Estimates for ideal, clean interfaces

surrogate r2SCAN+rVV10 predicts that a Rh (111) [Fm-3m]/SnO2 (100) [P4_2/mnm] stack (remark: this method failed a lab check: work of separation) has a work of separation of 1.64 J/m².
surrogate r2SCAN+rVV10 gives Sc(0001) on NbC(001) (rock salt structure) (remark: this method has passed no lab check, and failed one on pairs that react) a work of separation of 3.17 J/m².
surrogate r2SCAN+rVV10 predicts that P42/mnm RuO2(101) on Pnma Sr2Ge(100) (remark: this method failed a lab check: work of separation) has a work of separation of 1.93 J/m².
surrogate r2SCAN+rVV10 gives P63/mmc Zr2InN(0001) on Fm-3m ZrB12(111) a work of separation of 5.87 J/m².